Bi$_{0.5}$La$_{0.5}$LuO$_{3}$–Sr$_{0.5}$Pb$_{0.5}$Hf$_{0.75}$Ti$_{0.25}$O$_{3}$ heterointerface, strained to SrTiO$_{3}$ (001) by an ML model of a dielectric-dependent hybrid + spin-orbit coupling (remark: this method failed a lab check) => valence-band offset (first layer minus the second layer) 0.24 eV
SrSnO3/K0.5Ag0.5Ta0.5Sb0.5O3 on LaAl0.5Ga0.5O3(001) by an ML model of a dielectric-dependent hybrid + spin-orbit coupling (remark: this method failed a lab check) => valence-band offset (first layer minus the second layer) -0.61 eV
BaTiO3–BiAl0.25Sc0.75O3 heterointerface, strained to BiAl0.25Sc0.75O3 (001) by an ML model of a dielectric-dependent hybrid + spin-orbit coupling (remark: this method failed a lab check) => valence-band offset (first layer minus the second layer) -0.75 eV
LaInO$_{3}$–Bi$_{0.5}$La$_{0.5}$ScO$_{3}$ heterointerface, strained to Sr$_{0.5}$Pb$_{0.5}$TiO$_{3}$ (001) by an ML model of a dielectric-dependent hybrid + spin-orbit coupling (remark: this method failed a lab check) => valence-band offset (first layer minus the second layer) -0.59 eV
PbSn$_{0.5}$Hf$_{0.5}$O$_{3}$–PbHfO$_{3}$ heterointerface, strained to BaTiO$_{3}$ (001) by an ML model of a dielectric-dependent hybrid + spin-orbit coupling (remark: this method failed a lab check) => valence-band offset (first layer minus the second layer) -0.11 eV
β-Al$_{0.5}$In$_{0.25}$Ga$_{1.25}$O$_{3}$–β-Al$_{1.5}$In$_{0.25}$Ga$_{0.25}$O$_{3}$ heterointerface, strained to β-AlGaO$_{3}$ (010) by an ML model of a dielectric-dependent hybrid + spin-orbit coupling (remark: this method failed a lab check) => valence-band offset (first layer minus the second layer) 0.34 eV
Ca$_{0.5}$Ba$_{0.5}$HfO$_{3}$–Pb$_{0.5}$Sr$_{0.5}$HfO$_{3}$ heterointerface, strained to PrScO$_{3}$ (001) by an ML model of a dielectric-dependent hybrid + spin-orbit coupling (remark: this method failed a lab check) => valence-band offset (first layer minus the second layer) -1.27 eV
LaScO3/SrHfO3 on Sr0.5Pb0.5HfO3(001) by an ML model of a dielectric-dependent hybrid + spin-orbit coupling (remark: this method failed a lab check) => valence-band offset (first layer minus the second layer) 0.54 eV
YScO$_{3}$–NaSb$_{0.5}$Ta$_{0.5}$O$_{3}$ heterointerface, strained to AgTaO$_{3}$ (001) by an ML model of a dielectric-dependent hybrid + spin-orbit coupling (remark: this method failed a lab check) => valence-band offset (first layer minus the second layer) 0.54 eV
Bi$_{0.5}$La$_{0.5}$ScO$_{3}$–BaSnO$_{3}$ heterointerface, strained to BaSn$_{0.5}$Ti$_{0.5}$O$_{3}$ (001) by an ML model of a dielectric-dependent hybrid + spin-orbit coupling (remark: this method failed a lab check) => valence-band offset (first layer minus the second layer) 1.43 eV
LaScO$_{3}$–BaTiO$_{3}$ heterointerface, strained to BaZr$_{0.75}$Sn$_{0.25}$O$_{3}$ (001) by an ML model of a dielectric-dependent hybrid + spin-orbit coupling (remark: this method failed a lab check) => valence-band offset (first layer minus the second layer) -0.41 eV
BiYO3/PbSnO3 on Sr0.5Pb0.5HfO3(001) by an ML model of a dielectric-dependent hybrid + spin-orbit coupling (remark: this method failed a lab check) => valence-band offset (first layer minus the second layer) 0.43 eV
Sr$_{0.5}$Ba$_{0.5}$TiO$_{3}$–BiAlO$_{3}$ heterointerface, strained to LSAT (001) by an ML model of a dielectric-dependent hybrid + spin-orbit coupling (remark: this method failed a lab check) => valence-band offset (first layer minus the second layer) -0.32 eV
LaScO$_{3}$–CaTi$_{0.5}$Zr$_{0.5}$O$_{3}$ heterointerface, strained to LaYO$_{3}$ (001) by an ML model of a dielectric-dependent hybrid + spin-orbit coupling (remark: this method failed a lab check) => valence-band offset (first layer minus the second layer) 0.09 eV
β-Al$_{0.25}$In$_{0.5}$Ga$_{1.25}$O$_{3}$–β-AlGa$_{0.5}$In$_{0.5}$O$_{3}$ heterointerface, strained to β-In$_{2}$O$_{3}$ (010) by an ML model of a dielectric-dependent hybrid + spin-orbit coupling (remark: this method failed a lab check) => valence-band offset (first layer minus the second layer) 0.19 eV
LaScO$_{3}$–PbSnO$_{3}$ heterointerface, strained to LaYO$_{3}$ (001) by an ML model of a dielectric-dependent hybrid + spin-orbit coupling (remark: this method failed a lab check) => valence-band offset (first layer minus the second layer) -0.46 eV